Crystal  Symmetry  Case  Theory  Remark  Result
monoclinic Bi2Ag4Ba3  No. 12  -  ML-DFT (r2SCAN)  -  plasma frequency 2.10 eV
amorphous B0.8Dy0.2O1.5/SiGe insulator-semiconductor interface  -  -  ML-r2SCAN with hybrid band edges  a learned potential made the glass; this method failed a lab check; 4f levels left out  electron barrier 3.39 eV
cubic CdNi4Tb  No. 216  -  ML-DFT (r2SCAN)  4f levels left out  estimated band gap 0.00 eV
Sc  Fm-3m  dilute In solute  ML-DFT (r2SCAN)  -  heat of solution from its element -1.36 eV
AlNbO4  Cmmm  (010) surface  ML-DFT (r2SCAN)  -  ionization potential 7.43 eV
interface between Sn(100) and CaCO3(10−14)  -  -  ML-r2SCAN+rVV10 with HSE06 band edges  -  electron barrier 3.68 eV
amorphous hafnium lutetium oxynitride (Hf0.88Lu0.12O0.463N0.984)  -  -  ML-r2SCAN with HSE06's shift  a learned potential made the glass; this method failed a lab check  estimated Tauc gap 2.95 eV
a-Ca0.46Si0.32Al0.22O0.99N0.29  -  -  ML-r2SCAN with HSE06's shift  a learned potential made the glass; this method failed a lab check  estimated Tauc gap 4.86 eV
Ba3Mn2O7  Cmc21  -  ML-r2SCAN+U  -  shear modulus 51 GPa
orthorhombic PdRuNb  No. 51  (Nb_Ru + Ru_Nb) defect complex, charge: 0  ML-DFT (r2SCAN)  -  energy to exchange two nearby atoms 0.64 eV
a-Si0.64Al0.21Y0.15O1.61N0.14  -  -  an ML model of a learned potential  -  density 2.86 g/cm³
a-Al2O3-TiO2-ZrO2-Bi2O3 (molar ratio 35.2:44.1:17.9:2.8)  -  -  ML-r2SCAN+rVV10  a learned potential made the glass  formation energy -3.25 eV/atom
a-TeO2-ZrO2-GeO2 (35 mol% ZrO2 and 6 mol% GeO2, balance TeO2)  -  -  ML-DFT (r2SCAN)  a learned potential made the glass  static dielectric constant 17.7
trigonal tricalcium diarsenide (Ca3As2)  No. 164  -  ML-r2SCAN+rVV10  -  mean electron mass 0.74 electron masses
rhombohedral Zr2Si7Bi7Te3Se14  No. 166  (10-14) surface plane  ML-RPBE  -  adsorption energy of N by RPBE -0.04 eV
a-SiO2-Ga2O3-TiO2 (molar ratio 67.1:15.6:17.3)  -  -  ML-r2SCAN+rVV10  a learned potential made the glass  density 2.93 g/cm³
monoclinic Sc2RhSe6  No. 12  -  ML-r2SCAN+rVV10  -  bulk modulus 41.2 GPa
tetragonal Sn2Ag2BeRb2Te7  No. 82  -  ML-DFT (r2SCAN)  -  electronic permittivity by r2SCAN 7.95
monoclinic Mn3NaO8  No. 12  (100) surface plane  ML-RPBE  -  adsorption energy of H by RPBE -1.32 eV
monoclinic GaIn2Cu3O6  No. 12  (100) surface plane  ML-DFT (r2SCAN)  -  ionization potential 4.94 eV
trigonal VErKCl6  No. 163  -  ML-r2SCAN+U+rVV10  4f levels left out  estimated band gap 3.32 eV
InP(110) (F-43m) on a Cu2HgSiTe4(001) (I-42m) substrate  -  -  ML-r2SCAN+rVV10  this method failed a lab check  work of separation 0.54 J/m²
Rb2PdPt2S4  Fmmm  -  ML-r2SCAN+rVV10  -  bulk modulus 32.7 GPa
monoclinic Bi2Ca2O5  No. 14  -  ML-hybrid DFT (HSE06)  -  electronic permittivity 4.58